Estimates for ideal, clean interfaces

1. F-43m LiAlSi(100) deposited on R-3m CuFeO<sub>2</sub>(01-12): estimated r²SCAN+rVV10 work of separation 1.64 J/m²
2. I4/mmm In(001) deposited on Pbcn AlTaO<sub>4</sub>(010): estimated r²SCAN+rVV10 (remark: this method failed a lab check: work of separation) work of separation 0.54 J/m²
3. P63mc MoN(10-11) on P63/mmc AlTi4N3(0001): estimated r²SCAN+rVV10 work of separation 4.99 J/m²
4. P-3m1 SrMg<sub>2</sub>As<sub>2</sub>(0001) deposited on P2<sub>1</sub>2<sub>1</sub>2<sub>1</sub> BaSiO<sub>3</sub>(001): estimated r²SCAN+rVV10 work of separation 0.81 J/m²
5. Fm-3m NiSi<sub>2</sub>(111) deposited on P4/mbm Ta<sub>3</sub>B<sub>2</sub>(110): estimated r²SCAN+rVV10 work of separation 3.85 J/m²
6. Pm-3m ZrIr<sub>3</sub>(111) deposited on Pm-3m RuAl(111): estimated r²SCAN+rVV10 work of separation 4.55 J/m²
7. MgF<sub>2</sub>(101) with a Ce(111) overlayer: estimated r²SCAN+rVV10 (remark: this method failed a lab check: a work of adhesion's change between two substrates) work of separation 0.84 J/m²
8. Pm-3m YbIn(110) deposited on P-6m2 MoP(10-11): estimated r²SCAN+rVV10 work of separation 2.78 J/m²
9. TiN(001) on BiOCl(001) (matlockite structure): estimated r²SCAN+rVV10 (remark: this method failed a lab check: a work of adhesion's change between two substrates) work of separation 0.64 J/m²
10. P63/mcm Zr5Al3C(10-10) on P-4m2 AlInP2(100) [zincblende (110)]: estimated r²SCAN+rVV10 (remark: this method failed a lab check: work of separation) work of separation 2.04 J/m²
11. Fm-3m ScN(100) deposited on R-3m BaNiF<sub>6</sub>(10-10): estimated r²SCAN+rVV10 work of separation 1.62 J/m²
12. F-43m GaAs(110) deposited on Pn-3m Ag<sub>2</sub>O(110): estimated r²SCAN+rVV10 work of separation 1.6 J/m²
13. Imma Zn<sub>2</sub>SnO<sub>4</sub>(001) [spinel (100)] deposited on I-42m Cu<sub>2</sub>ZnSiTe<sub>4</sub>(001): estimated r²SCAN+rVV10 work of separation 0.96 J/m²
14. I4<sub>1</sub>/amd Mo<sub>2</sub>N(001) deposited on P4<sub>2</sub>/ncm AuI(001): estimated r²SCAN+rVV10 (remark: this method failed a lab check: work of separation) work of separation 1.02 J/m²
15. P4<sub>2</sub>/mnm SnO<sub>2</sub>(100) deposited on R-3m KNdTe<sub>2</sub>(10-14): estimated r²SCAN+rVV10 work of separation 1.03 J/m²
16. Pm-3m Ti<sub>3</sub>InN(100) deposited on Im-3m Mo(100): estimated r²SCAN+rVV10 work of separation 4.58 J/m²
17. MgSiN<sub>2</sub>(100) with a Sr(001) overlayer: estimated r²SCAN+rVV10 (remark: this method failed its lab check) work of separation 1.64 J/m²
18. P6<sub>3</sub>/mmc Ti<sub>2</sub>AlN(0001) deposited on I4/mcm Ta<sub>2</sub>Si(101): estimated r²SCAN+rVV10 work of separation 4.19 J/m²
19. R-3m Ti8C5(01-12) on Pm-3m Ti3InN(100): estimated r²SCAN+rVV10 work of separation 4.69 J/m²
20. Fm-3m Cu(111) deposited on R-3c Ga<sub>2</sub>O<sub>3</sub>(0001): estimated r²SCAN+rVV10 (remark: this method failed a lab check: work of separation) work of separation 1.31 J/m²
21. R-3m Bi4Se3(0001) on I4/mcm CuAl2(101): estimated r²SCAN+rVV10 work of separation 0.74 J/m²
22. Fm-3m NbN(100) deposited on I-42m Cu<sub>2</sub>CdSiTe<sub>4</sub>(103): estimated r²SCAN+rVV10 (remark: this method failed a lab check: work of separation) work of separation 1.02 J/m²
23. zinc blende-structured SiC(110) with a CuAu(101) overlayer: estimated r²SCAN+rVV10 (remark: this method failed its lab check) work of separation 2.51 J/m²
24. Pnma Pt<sub>3</sub>Ge<sub>2</sub>(101) deposited on Fm-3m K<sub>2</sub>O(111): estimated r²SCAN+rVV10 (remark: this method failed a lab check: work of separation) work of separation 0.97 J/m²
25. Pmmn Cu<sub>3</sub>Al(100) deposited on P-6m2 TaN(11-20): estimated r²SCAN+rVV10 work of separation 3.27 J/m²
26. I4/mcm TiSb2(112) on Fd-3m YRh2(111): estimated r²SCAN+rVV10 work of separation 3.38 J/m²
27. P6<sub>3</sub>/mmc Mg(0001) deposited on P-6m2 WC(10-11): estimated r²SCAN+rVV10 work of separation 2.62 J/m²
28. Pnma NiSi(011) on I4/mmm TaNi2(001): estimated r²SCAN+rVV10 work of separation 4.09 J/m²
29. Fm-3m Cu(100) deposited on P6/mmm TaB<sub>2</sub>(0001): estimated r²SCAN+rVV10 work of separation 4.1 J/m²
30. Pnma SrHfO<sub>3</sub>(010) deposited on Fd-3m ZnFe<sub>2</sub>O<sub>4</sub>(100): estimated r²SCAN+rVV10 work of separation 2.16 J/m²
31. Fm-3m Cu(110) on I4/mmm TaNi2(112): estimated r²SCAN+rVV10 work of separation 3.87 J/m²
32. W<sub>2</sub>C(101) with a Ru(0001) overlayer: estimated r²SCAN+rVV10 (remark: this method has passed no lab check, and failed one on pairs that react) work of separation 4.87 J/m²